# Properties predicted by machine learning for materials that may not exist (not simulated directly)

[ML-r²SCAN+rVV10] C12H20ZnN12K2O18 (P-1): theoretical minimum κL = 1.1 W/(m K)
[ML-r²SCAN+U] Ni1 O4 Tc1 Zn1 (Imma, orthorhombic): theoretical minimum κL = 1.5 W/(m K)
[ML-r2SCAN] Al1 In3 Sc2 Zr2 (P4/mmm, tetragonal) (remark: probably metallic, and in good metals electrons carry most of the heat): theoretical minimum κL = 0.78 W/(m K)
[ML-r2SCAN] Al1 Ni2 Rh3 (R3̄m, rhombohedral) (remark: probably metallic, and in good metals electrons carry most of the heat): theoretical minimum κL = 1.2 W/(m K)